Surrogate-model predictions

Within ML-predicted r2SCAN+rVV10, a LaRh(010)/HfH₂(101) stack is found to have an ideal work of separation of 1.5 J/m^2.

a TaN(101̄1) [P6̄2m]/ScAl₃(100) stack was studied in ML-predicted r2SCAN+rVV10, where its ideal work of separation equals 2.9 J/m^2.

Within ML-predicted r2SCAN+rVV10, a TiTe₂(0001)/TaAs(103) stack is found to have an ideal work of separation of 0.4 J/m^2.

an As(0001)/GeSe(100) stack was studied in ML-predicted r2SCAN+rVV10 (remark: this method failed a lab check: work of separation), where its ideal work of separation equals 0.3 J/m^2.

a SnSe₂(0001)/GaSe(0001) [P6₃/mmc] stack was studied in ML-predicted r2SCAN+rVV10, where its ideal work of separation equals 0.3 J/m^2.

a MgTe₂(110)/cubic SrZrO₃(110) stack was studied in ML-predicted r2SCAN+rVV10, where its ideal work of separation equals 0.9 J/m^2.

Within ML-predicted r2SCAN+rVV10, a ZrRu(110)/Sr₃BiN(110) stack (remark: this method failed a lab check: work of separation) is found to have an ideal work of separation of 1.1 J/m^2.

a CoPt(101)/SrAl₄O₇(100) stack was studied in ML-predicted r2SCAN+rVV10 (remark: this method failed a lab check: work of separation), where its ideal work of separation equals 0.8 J/m^2.

a SrHg(111)/SrGa₄O₇(100) stack was studied in ML-predicted r2SCAN+rVV10 (remark: this method failed a lab check: work of separation), where its ideal work of separation equals 2.9 J/m^2.

Within ML-predicted r2SCAN+rVV10, a Cr₂O₃(0001)/As₂O₅(110) stack is found to have an ideal work of separation of 1.3 J/m^2.

Within ML-predicted r2SCAN+rVV10, a SrPd₂(111)/SrTl(111) stack is found to have an ideal work of separation of 1.9 J/m^2.

Within ML-predicted r2SCAN+rVV10, a Pt(111)/KCl(001) stack (remark: this method failed a lab check: a work of adhesion's change between two substrates) is found to have an ideal work of separation of 0.5 J/m^2.

a Ni₃Se₂(101̄1)/CoAl₂O₄(100) stack was studied in ML-predicted r2SCAN+rVV10 (remark: this method failed a lab check: work of separation), where its ideal work of separation equals 1.3 J/m^2.

a Ru₄Si₃(001)/BaH₂(100) stack was studied in ML-predicted r2SCAN+rVV10 (remark: this method failed a lab check: work of separation), where its ideal work of separation equals 1.9 J/m^2.

a K₃Bi(0001)/SnSe(100) [Pnma] stack was studied in ML-predicted r2SCAN+rVV10, where its ideal work of separation equals 0.4 J/m^2.

Within ML-predicted r2SCAN+rVV10, a FeSi(110)/HgCdO₂(010) stack is found to have an ideal work of separation of 2.7 J/m^2.